Properties predicted by machine learning for possibly hypothetical materials:

Q: What does ML-r²SCAN+rVV10 give for Rh(001) on MoSi-ended Mo3Si(001) (A15 structure) (remark: this method failed a lab check)?
A: The W$_{sep}$ is 5.16 J/m².

Task: estimate the ML-HSE06 result for S$_\text{O}$ in ordered In$_{1.5}$Al$_{0.5}$O$_{3}$ (R-3) (remark: further charges may be stable).
Answer: (+/0) CTL above the VBM 1.16 eV

Q: What does ML-r²SCAN+U give for MoTiNiO$_{6}$ (P-31c)?
A: The incompressibility is 162 GPa.

Task: estimate the ML-r²SCAN, quasi-harmonic to first order result for Na$_{3}$Dy$_{3}$Sb$_{4}$ (I-43d).
Answer: r²SCAN orientation-averaged coefficient of linear thermal expansion at 300 K 18.4 ppm/°C

Q: What does ML-r2SCAN give for a (110)-oriented surface of Al$_{4}$CdAs$_{4}$Te (I4/m) (from the bulk band edges)?
A: The ionization potential is 5.42 eV.

Task: estimate the ML-r2SCAN result for amorphous Nb48B35Si17 oxide (remark: a learned potential made the glass).
Answer: total dielectric constant (electronic + ionic) 10.5

Q: What does ML-r²SCAN+rVV10 give for a two-layer Nb3TcSe8 slab (remark: this method failed a lab check)?
A: The work of separation W$_{sep}$ is 0.360 J/m².

Q: What does ML-HSE06 give for Zr$_\text{i}$ in ordered Hf$_{0.25}$Zr$_{0.75}$O$_{2}$ (I-42m) (remark: further charges may be stable)?
A: The (+/0) CTL above the VBM is 4.40 eV.

Q: What does ML-r2SCAN give for amorphous Y$_{0.48}$Al$_{0.42}$Ti$_{0.1}$O$_{1.55}$ (remark: a learned potential made the glass)?
A: The total dielectric constant (electronic + ionic) is 15.1.

Q: What does ML-r²SCAN+rVV10 give for a zircon-type TaBO$_{4}$(110)/cubic PtSn$_{2}$(111) stack (remark: this method failed a lab check)?
A: The W$_{sep}$ is 0.51 J/m².

Q: What does ML-r²SCAN with hybrid band edges give for Hf$_{0.6}$Sm$_{0.4}$O$_{1.8}$ on 4H-SiC (remark: a learned potential made the glass; this method failed a lab check; 4f levels left out)?
A: The electron barrier height is 0.50 eV.

Task: estimate the ML-r2SCAN result for Sc$_{2}$Sr$_{2}$Se$_{5}$ (R3m) (remark: without LO-TO splitting).
Answer: top zone-centre optical mode 289 cm-1

Q: What does an ML model of the study of adsorption in HSE06 (starting from r²SCAN+rVV10's structures) give for a (001)-oriented surface of InSbS (P2$_{1}$/c)?
A: The HSE06 adsorption energy of CO is -0.03 eV.

Task: estimate the ML-r²SCAN+rVV10 result for the Co(10-10)–monolayer phosphorene interface.
Answer: work of adhesion W$_{adh}$ for rigid separation 3.82 J/m²

Task: estimate the ML-PBEsol+SOC result for ScRe (Pm-3m).
Answer: resistivity ρ at 300 K 24.2 micro-ohm cm

Task: estimate the ML-r²SCAN+rVV10 with HSE06 band edges result for the Ti(10-11)–monolayer α-In$_{2}$Se$_{3}$ (tetrahedral In down) interface (remark: this method failed a lab check).
Answer: n-type SBH 0.44 eV